Machine-learning estimates, not calculations

formula, symmetry, case, functional, remark, result
4H-CSi, -, Te(Si)-C(i) associate, surrogate HSE06, shallow levels aren't counted, charge-state transition level (0/−) referenced to the VBM 3.11 eV
HfSiO4, I41/amd, B on Si's site next to C on O's site, ML-predicted HSE06, shallow levels aren't counted, charge-state transition level (+/0) referenced to the VBM 3.89 eV
2H-Se2W, -, Te(Se)-H(i) associate, ML-HSE06, shallow levels aren't counted, charge-state transition level (+/0) referenced to the VBM 1.36 eV
diamond-cubic Ge, -, P(Ge)-Te(Ge) associate, surrogate HSE06, shallow levels aren't counted, charge-state transition level (2+/+) referenced to the VBM 0.15 eV